Calculated results with some random noise added

Calculations on the Al<sub>Si</sub>-Ti<sub>Si</sub> complex in beta-Si<sub>3</sub>N<sub>4</sub> with approximate DFT-HSE06 yield a complex binding energy (energy cost of separating the pair) for Al<sub>Si</sub> (q = -1) + Ti<sub>Si</sub> (q = 0) → (Al<sub>Si</sub>-Ti<sub>Si</sub>) (q = -1) of -0.28 eV. With approximate DFT-HSE06, we obtain for the H<sub>i</sub>-N<sub>i</sub> complex in monoclinic HfO<sub>2</sub> (remark: H_i–N_i(-2) can rearrange into a lower defect; the host may rearrange around H_i–N_i(-2); H_i–N_i can rearrange into a lower defect; N_i(-3) can rearrange into a lower defect; the host may rearrange around N_i(-3); N_i can rearrange into a lower defect) a complex binding energy (energy cost of separating the pair) for H<sub>i</sub> (q = +1) + N<sub>i</sub> (q = -3) → (H<sub>i</sub>-N<sub>i</sub>) (q = -2) of 1.89 eV. Calculations on the Cd<sub>Ga</sub>-Cd<sub>Ga</sub> complex in wurtzite GaN with approximate DFT-HSE06 yield a complex binding energy (energy cost of separating the pair) for Cd<sub>Ga</sub> (q = -1) + Cd<sub>Ga</sub> (q = -1) → (Cd<sub>Ga</sub>-Cd<sub>Ga</sub>) (q = -2) of -0.5 eV. With approximate DFT-HSE06, we obtain for the N<sub>O</sub>-W<sub>Hf</sub> complex in monoclinic Hf1 O4 Zr1 (Pc) (an ordered alloy) (remark: a level of N_O–W_Hf may be missing) a complex binding energy (energy cost of separating the pair) for neutral pair from neutral constituents of 2.57 eV.